Estimates for ideal, clean interfaces

Compound, Method, Remark, Interface separation energy [J/m^2]
orthorhombic Cu2ZnSiS4 (010) deposited on wurtzite-stannite Cu2CdSiS4 (010), surrogate r2SCAN+rVV10, -, 0.81
Fe2P-type Pd2Si (10-10) deposited on hexagonal YGa2 (0001), surrogate r2SCAN+rVV10, -, 3.33
body-centered cubic Li (100) deposited on hexagonal CaAgAs (10-10), surrogate r2SCAN+rVV10, this method failed a lab check: work of separation, 1.73
hexagonal Hf2S (10-12) deposited on orthorhombic KO (010), surrogate r2SCAN+rVV10, this method failed a lab check: work of separation, 1.98